According to ML-r²SCAN+rVV10, ZnSe (110) [F4̄3m]/La₂O₃ (0001) [P3̄m1] (remark: this method failed a lab check) has an ideal work of separation of 0.84 J/m².
At the ML-r²SCAN+rVV10 level, Rh₂P (111) [Fm3̄m]/MgF₂ (100) [P4₂/mnm] (remark: this method failed a lab check) shows an ideal work of separation of 0.41 J/m².
At the ML-r²SCAN+rVV10 level, MnTe (112̄0) [P6₃/mmc]/Tm (0001) [P6₃/mmc] (remark: this method failed a lab check) shows an ideal work of separation of 2.12 J/m².
At the ML-r²SCAN+rVV10 level, Cr₂AlC (101̄0) [P6₃/mmc]/TiCoSb (110) [F4̄3m] (remark: this method failed a lab check) shows an ideal work of separation of 2.23 J/m².
At the ML-r²SCAN+rVV10 level, Cmcm CsCuO(100) on Im-3m Li(100) (remark: this method failed a lab check) shows an ideal work of separation of 0.87 J/m².
At the ML-r²SCAN+rVV10 level, Cu₃PSe₄ (010) [Pmn2₁]/Ag₂BaS₂ (0001) [P3̄m1] (remark: this method failed a lab check) shows an ideal work of separation of 0.56 J/m².
According to ML-r²SCAN+rVV10, Mg₂Sn (110) [Fm3̄m]/WSe₂ (0001) [P6₃/mmc] (remark: this method failed a lab check) has an ideal work of separation of 0.29 J/m².
At the ML-r²SCAN+rVV10 level, YCrO₃ (110) [Pnma]/FeAs₂ (101) [Pnnm], fit 2 (remark: this method failed a lab check) shows an ideal work of separation of 1.58 J/m².
According to ML-r²SCAN+rVV10, Na₃Sb (101̄0) [P6₃/mmc]/MoTe₂ (0001) [P6₃/mmc] (remark: this method failed a lab check) has an ideal work of separation of 0.29 J/m².
At the ML-r²SCAN+rVV10 level, ScSe (100) [Fm3̄m]/LaBO₃ (011) [Pnma] (remark: this method failed a lab check) shows an ideal work of separation of 0.68 J/m².
According to ML-r²SCAN+rVV10, HfSi₂ (001) [Cmcm]/SrO (100) [Fm3̄m], fit 2 (remark: this method failed a lab check) has an ideal work of separation of 1.03 J/m².
At the ML-r²SCAN+rVV10 level, Ni₃Si (110) [Pm3̄m]/TiC (100) [Fm3̄m] (remark: this method failed a lab check) shows an ideal work of separation of 3.72 J/m².
According to ML-r²SCAN+rVV10, YCuS₂ (100) [Pnma]/Sr₂Nb₂O₇ (010) [Cmc2₁] (remark: this method failed a lab check) has an ideal work of separation of 0.72 J/m².
According to ML-r²SCAN+rVV10, P213 CoSi(110) on F-43m AlSb(100) (remark: this method failed a lab check) has an ideal work of separation of 1.82 J/m².
At the ML-r²SCAN+rVV10 level, I41/amd TiO2(101) on P-3m1 CaMg2Bi2(10-11) (remark: this method failed a lab check) shows an ideal work of separation of 0.86 J/m².
According to ML-r²SCAN+rVV10, KF (100) [Fm3̄m]/TbAs (100) [Fm3̄m] (remark: this method failed a lab check) has an ideal work of separation of 0.51 J/m².